{"compound": "PtNi3ScLa3", "space_group": "Fm-3m", "method": "ML-r2SCAN", "B0 [GPa]": 75}
{"compound": "Co4MgB4(111) surface", "space_group": "Cmme", "method": "ML-r2SCAN+D4", "vacuum work function [eV]": 4.7}
{"compound": "β-AlGaO3–β-Al0.75In0.5Ga0.75O3 heterointerface grown on β-Al0.75Ga1.25O3(010)", "method": "an ML model of a dielectric-dependent hybrid + spin-orbit coupling", "remark": "this method failed a lab check", "conduction-band edge of β-Al0.75In0.5Ga0.75O3 above that of β-AlGaO3 [eV]": -1.3}
{"compound": "Mo(110) deposited on Co2Si-type Ni2Si(101)", "method": "ML-r2SCAN+rVV10", "remark": "this method failed a lab check", "W_sep [J/m²]": 4.7}
{"compound": "SrSc4Se7", "space_group": "Pc", "system": "Se_Sc defect", "method": "ML-r2SCAN+rVV10 with HSE06 band edges", "remark": "further charges may be stable", "acceptor ionization energy (0/-) [eV]": 0.6}
{"compound": "a-SiO2 with a V3Zr metal gate", "method": "ML-r2SCAN", "remark": "a learned potential made the glass", "unrelaxed work of adhesion [J/m²]": 2.7}
{"compound": "LaRu3Fe2", "space_group": "P4/mmm", "system": "V_La⁰ defect, La-rich", "method": "ML-r2SCAN", "formation energy E_f [eV]": 3.2}
{"compound": "PtRu2Ti3(131) surface", "space_group": "Cmmm", "method": "ML-r2SCAN", "vacuum work function [eV]": 4.4}
{"compound": "tetragonal Sn(100) on top of tetragonal SnO2(100)", "method": "ML-r2SCAN+rVV10", "remark": "this method failed a lab check", "W_sep [J/m²]": 0.9}
{"compound": "Zn4Mg15O19", "space_group": "P63", "system": "Li_Zn defect", "method": "ML-DD-RSH-CAM", "remark": "further charges may be stable", "acceptor ionization energy (0/-) [eV]": 2.1}
{"compound": "Ni2FeIn2Tl2I12Cl6", "space_group": "C2/c", "method": "ML-r2SCAN+U+rVV10", "effective mass of a hole (m*h) [m₀]": 3.2}
{"compound": "GaAsP (31.25% P)–In0.0625Ga0.9375As0.8125P0.1875 heterointerface grown on GaAs(001)", "method": "ML-HSE06 + spin-orbit coupling", "remark": "this method failed a lab check", "conduction-band edge of In0.0625Ga0.9375As0.8125P0.1875 above that of GaAs0.6875P0.3125 [eV]": -0.2}
{"compound": "molybdenum (Mo)", "space_group": "Im-3m", "system": "dilute-limit Mg incorporation", "method": "ML-r2SCAN", "enthalpy of solution from the pure element [eV]": 0.8}
{"compound": "ZrN/c-BN(110)", "method": "ML-r2SCAN with HSE06 band edges", "remark": "this method failed a lab check", "electron injection barrier [eV]": 2.8}
{"compound": "Cu4MnSe4", "space_group": "C2/m", "system": "(20-1) surface", "method": "ML-RPBE", "surface energy σ [J/m²]": 0.1}
{"compound": "Ta3Hf2P(11-22) surface", "space_group": "P63/mmc", "method": "ML-r2SCAN", "vacuum work function [eV]": 3.8}
{"compound": "SnMg3Ba4Ge3N10", "space_group": "P212121", "method": "ML-r2SCAN", "effective mass of a hole (m*h) [m₀]": 4}
{"compound": "a-As9Ge7S71Sb13", "method": "ML-r2SCAN+rVV10", "remark": "a learned potential made the glass", "dens. [g/cm3]": 3.1}
{"compound": "As2Mn3Cu", "space_group": "P63/mmc", "method": "ML-r2SCAN", "free-carrier plasma frequency [eV]": 2.6}
{"compound": "MgHg3Te4", "space_group": "P-43m", "method": "ML-r2SCAN and r2SCAN+rVV10", "static k value": 18}
{"compound": "C6H6ClNO2S", "space_group": "Cc", "method": "ML-r2SCAN+rVV10", "effective mass of a hole (m*h) [m₀]": 10}
{"compound": "trigonal SrMg2N2(0001) on a rhombohedral Ba3As2O8(0001) substrate", "method": "ML-r2SCAN+rVV10 with HSE06 band edges", "valence-band edge of SrMg2N2 above that of Ba3As2O8 [eV]": 4.0}
{"compound": "tetragonal CoSn2(101)/hexagonal BaAgSb(10-10)", "method": "ML-r2SCAN+rVV10 with HSE06 band edges", "remark": "this method failed a lab check", "electron injection barrier [eV]": 0.6}
{"compound": "Al3Sr2Ba3", "space_group": "P4/mmm", "method": "ML-r2SCAN", "free-carrier plasma frequency [eV]": 2.5}
{"compound": "In5ZnErBa7", "space_group": "Fm-3m", "method": "ML-r2SCAN", "ħω_p (r²SCAN) [eV]": 2.8}
{"compound": "NbK2Se2(0001) surface", "space_group": "R3m", "method": "ML-r2SCAN+rVV10", "vacuum work function [eV]": 3.2}
{"compound": "SrHg2Te2Pd4S3", "space_group": "P-4m2", "method": "ML-r2SCAN+rVV10", "estimated Eg [eV]": 0.0}
{"compound": "single-layer SnSe contacted by 1T-TaSe2", "method": "ML-r2SCAN+rVV10", "rigid work of separation [J/m²]": 0.4}
{"compound": "BiSbTe3", "space_group": "Pnma", "system": "interstitial P", "method": "an ML model of the study of a defect (r2SCAN+rVV10, against HSE06's band edges)", "remark": "further charges may be stable", "ΔEf of the defect at midgap under optimal growth conditions for its formation [eV]": 1.5}
{"compound": "R-3c Ti2O3(0001) on I4/mmm OsAl2(110), fit 3", "method": "ML-r2SCAN+rVV10 with HSE06 band edges", "remark": "this method failed a lab check", "electron injection barrier [eV]": 0.7}
{"compound": "Zr6PdBi2", "space_group": "P-62m", "system": "(11-20) surface", "method": "ML-r2SCAN", "surface energy σ [J/m²]": 1.5}
{"compound": "Sn18Co2Be14Zr4As37", "space_group": "P3m1", "method": "ML-r2SCAN", "B0 [GPa]": 70}